Output of a DFT surrogate for known or invented materials:

Compound  Space group  Case  Theory  Phonon thermal conductivity κ<sub>ph</sub> in grains of size 100 nm [W/m·K]
MnTi2NO6  R3  at 300 K  ML-r2SCAN+U  4.4
tetragonal Sc<sub>6</sub>Be<sub>4</sub>Cd<sub>3</sub>S<sub>16</sub>  I-42m  at a temperature of 300 K  ML-r2SCAN+rVV10  2.14
monoclinic CrZrO<sub>3</sub>  P2<sub>1</sub>/c  at a temperature of 300 K  ML-r2SCAN+U  4.17
double perovskite NaBa<sub>2</sub>ReO<sub>6</sub>  -  at a temperature of 300 K  ML-r²SCAN  2.29
monoclinic NaCr<sub>3</sub>S<sub>5</sub>  C2  at a temperature of 300 K  ML-r²SCAN  3.41
BaLa2O4  R-3c  at 300 K  ML-r²SCAN  2.54
tetragonal KGa<sub>2</sub>Te<sub>3</sub>AuS<sub>2</sub>  P4/mbm  at a temperature of 300 K  ML-r2SCAN+rVV10  0.77
rhombohedral ScIn<sub>2</sub>PO<sub>6</sub>  R3  at a temperature of 300 K  ML-r2SCAN+U  1.70